# Surrogate-model predictions for known or invented materials (not simulated directly)

ordered Ti₂Sn₀.₅Ge₀.₅C (P6̄m2, No. 187) was studied in ML-r2SCAN, where its DOS at EF with SOC equals 0.399 per eV per atom.